Neural-network predictions:

Ca2MgPtBr3Cl5 (space group C2, #5) by ML-hybrid DFT (HSE06) => estimated band gap 3.1 eV
InGa3FeBi2 (space group Pmmm) by ML-DFT (r2SCAN) => G-modulus 18 GPa
amorphous La54W46 oxide by ML-r2SCAN+rVV10 (remark: a learned potential made the glass) => Young modulus 55 GPa
ordered In0.5Al0.5P (space group P-4m2, #115), Zr_{Al} by an ML model of the study of a defect (r2SCAN, against HSE06's band edges) (remark: further charges may be stable) => energy of formation of the defect with the Fermi energy at the gap centre, in the growth limit that favours it 2.0 eV